Calculated results with some random noise added

## GaAs, (Si_Ga–As_Ga) defect complex
approximate hybrid DFT (HSE06) results
binding energy Eb for neutral pair from neutral constituents (positive means attraction): 0.38 eV

## β-Ga2O3, (S_O–Al_Ga) defect complex
approximate hybrid DFT (HSE06) results
binding energy Eb for Fermi level in the middle of the gap (positive means attraction): -0.52 eV

## quartz (SiO2) in P3221, (O_i–H_i) defect complex
approximate hybrid DFT (HSE06) results
binding energy Eb for neutral pair from neutral constituents (positive means attraction): 3.45 eV

## MgO, (Va_Mg–N_O) defect complex
approximate hybrid DFT (HSE06) results
remark: N_O–v_Mg can rearrange into a lower defect
binding energy Eb for N_O[+1] + Va_Mg[0] ⇌ (N_O–Va_Mg)[+1] (positive means attraction): 3.86 eV